{"compound": "K₃Rh₂IrSe₆", "space_group": "C2/m", "system": "Mn(Rh)", "method": "ML-r²SCAN with HSE06 band edges", "remark": "further charges may be stable", "ε(+1/0) − E_v [eV]": 0.50}
{"compound": "Ca₃SeF₄", "space_group": "R-3m", "system": "F(Se)", "method": "ML-DD-RSH-CAM", "remark": "further charges may be stable", "ε(+1/0) − E_v [eV]": 4.20}
{"compound": "Ba₈PtSi₂O₁₄", "space_group": "C2", "system": "V(O)", "method": "ML-DD-RSH-CAM", "remark": "further charges may be stable", "ε(+1/0) − E_v [eV]": 1.95}
{"compound": "Ca₄Si₂O₇F₂", "space_group": "P2₁/c", "system": "Tb(Ca)", "method": "ML-r²SCAN with HSE06 band edges", "remark": "further charges may be stable; 4f levels left out", "ε(+1/0) − E_v [eV]": 5.76}
{"compound": "BaTe₃", "space_group": "P-42₁m", "system": "Ni(Te)", "method": "ML-DD-RSH-CAM", "remark": "further charges may be stable", "ε(+1/0) − E_v [eV]": 0.24}
{"compound": "YSbSe3", "space_group": "P21/m", "system": "Be on Sb's site", "method": "ML-r²SCAN+rVV10 with HSE06 band edges", "remark": "further charges may be stable", "ε(+1/0) − E_v [eV]": 0.03}
{"compound": "InNbO4", "space_group": "P2/c", "system": "interstitial H", "method": "ML-DD-RSH-CAM", "remark": "further charges may be stable", "ε(+1/0) − E_v [eV]": 4.91}
{"compound": "GeB₂O₅", "space_group": "C2", "system": "Al(Ge)", "method": "ML-HSE", "remark": "further charges may be stable", "ε(+1/0) − E_v [eV]": 0.33}
{"compound": "SrTe", "space_group": "Fm-3m", "system": "V(Te)", "method": "ML-DD-RSH-CAM", "remark": "further charges may be stable", "ε(+1/0) − E_v [eV]": 2.39}
{"compound": "BaAl₄O₇", "space_group": "Pmn2₁", "system": "vanadium atom occupying an Al lattice site", "method": "ML-HSE", "remark": "further charges may be stable", "ε(+1/0) − E_v [eV]": 3.26}
{"compound": "RbPr(SeO4)2", "space_group": "P-1", "system": "N on O's site", "method": "ML-r²SCAN with HSE06 band edges", "remark": "further charges may be stable; 4f levels left out", "ε(+1/0) − E_v [eV]": 2.80}
{"compound": "HfGeO₄", "space_group": "I4₁/amd", "system": "Oᵢ", "method": "ML-r²SCAN with HSE06 band edges", "remark": "further charges may be stable", "ε(+1/0) − E_v [eV]": 1.17}
{"compound": "ZnO", "space_group": "P6₃mc", "system": "Pm(Zn)", "method": "ML-r²SCAN with HSE06 band edges", "remark": "further charges may be stable; 4f levels left out", "ε(+1/0) − E_v [eV]": 2.45}
{"compound": "AlN", "space_group": "P6₃mc", "system": "Mn(Al)", "method": "ML-r²SCAN", "remark": "further charges may be stable", "ε(+1/0) − E_v [eV]": 1.73}
{"compound": "Ba₂MgP₂", "space_group": "Cmc2₁", "system": "V(P)", "method": "ML-r²SCAN+rVV10 with HSE06 band edges", "remark": "further charges may be stable", "ε(+1/0) − E_v [eV]": 1.55}
{"compound": "DyPdBi", "space_group": "F-43m", "system": "O on Bi's site", "method": "ML-r²SCAN with HSE06 band edges", "remark": "further charges may be stable; 4f levels left out", "ε(+1/0) − E_v [eV]": 0.01}